Estimates, from a fitted model

# ML-estimated band-gap energy [electron-volts]; ML-estimated volume per atom [Å³]; ML-estimated coefficient of thermal conductivity [W/(m K)]
InBiS3: 1.39, 23.6, 0.82
Er2MgS4: 3.25, 23.9, 3.19
PrSCl: 2.94, 23.9, 1.56
Sn0.98Pd0.02Br2: 3.02, 31.2, 0.71
InSmZn2Te5: 1.11, 30.2, 0.82
O4H19Cs19Hg7N4Se19 (space group Cmcm): 1.81, 26.4, 0.482
RuGa2P3: 1.03, 16.36, 6.1
cesium aluminum hydride: 6.00, 19.84, 2.22
MnMgO2: 4.29, 10.18, 8.7
Cd4As2Br2.88I0.12 (space group Pa-3): 1.93, 28.1, 0.79
VNi2B3N6: 1.71, 8.56, 13.3
PdCs2Se2: 1.57, 32.7, 0.98
Ag2Al2ScP4Se13: 1.89, 24.1, 1.34
K2Si2Hg3S8: 2.87, 25.1, 0.60
Y2SeS2 (space group P-3m1): 2.97, 25.1, 4.60
Be0.75Cd0.25Se: 3.55, 19.36, 6.0